These calculated values have been blurred a little, so none is exact

4H-SiC [P63mc], As at a site normally held by Si with the Cl_C substitutional defect as its nearest neighbour / approximate HSE06 / binding energy (positive if they attract) (As_Si(+1) + Cl_C(-1) → As_Si–Cl_C(0)): 1.4 eV
C, C-site Sn with an adjacent C vacancy carrying total charge -2, diamond-cubic / approximate r2SCAN (remark: r2SCAN's barrier changed by -0.90 eV from the smaller supercell to the larger, so it may not be converged in the cell's size) / diffusion barrier (in all three dimensions): 9.86 eV
monoclinic HfO2 [P21/c], Nb on the Hf sublattice next to Si on the Hf sublattice / approximate HSE06 / +1/0 level below the conduction band minimum: 1.16 eV
zinc-blende GaAs [F-43m], Si_As substitution paired with a Si_As substitution / approximate HSE06 / binding energy (positive if they attract) (Si_As(-1) + Si_As(-1) → Si_As–Si_As(-2)): -0.09 eV
TiN [Fm-3m], substitutional W on the Ti sublattice diffusing with a Ti vacancy, rock-salt / approximate r2SCAN / migration energy (in all three dimensions): 4.62 eV
cassiterite (SnO2), N_O-H_i complex / approximate HSE06 / fixed-charge binding energy for N_O(+1) + H_i(+1) → N_O–H_i(+2): 0.44 eV
silicon, Al on Si's site next to interstitial Cu / approximate HSE06 / binding energy when E_F lies at the valence band's top: 0.48 eV
wurtzite ZnO [P63mc], complex of an extra Zn atom between lattice sites and Na occupying one Zn site at nearest-neighbour separation / approximate HSE06 (remark: Na_Zn–Zn_i(+1) has rearranged away from the named sites; a level of Na_Zn may be missing) / binding energy for all-neutral constituents: 5.7 eV